Estimates, from a fitted model

# ML-estimated fundamental band gap [electron-volts]; ML-estimated polycrystalline shear modulus [GPa]; ML-estimated enthalpy of formation from the elements [eV/at.]; ML-estimated bulk modulus [GPa]
Sr₃BiP, 0.8 25.5 -1.1 38.3
Er2CdTe4, 1.2 16.9 -1.2 45.2
Eu₂GaCrO₆, 2.3 80 -2.9 175
Bi₂TeSe₁.₉₂Eu₀.₀₈, 0.37 20.2 -0.32 41.5
Pr2PCoO6, 2.5 65 -3.0 143
Rb₀.₀₂K₁.₉₈TeI₆, 1.4 6.1 -0.80 14.1
CrSb(PSe₃)₂ (R-3), 0.9 16.5 -0.31 31.8
RbFeTi₀.₉Sn₀.₁O₄, 2.3 31.0 -2.4 72
RbGdSiS4, 3.8 15.5 -1.7 28.5
Li₂Nd₂Ti₃O₁₀, 3.5 75 -3.3 136
Li₄.₁₂Mn₀.₈₈TeO₆, 3.0 56 -2.0 98
Li₂Ni₀.₉₅Fe₀.₀₅Sn₃S₈, 1.2 25.1 -0.74 50
BaScCuSe₃, 1.6 30.4 -1.7 53
Sr₂LuNbO₆, 3.9 79 -3.4 147
Ag₂S₃Si, 2.8 15.8 -0.49 54
Cu₀.₉O₀.₁FeCl₄, 1.8 9.3 -1.0 20.6